| crystal | method | valence offset (film less substrate) [eV] |
|---|---|---|
| K₂Te (111) grown on MgGeAs₂ (001) | ML-r2SCAN+rVV10 with HSE06 band edges | -0.7 |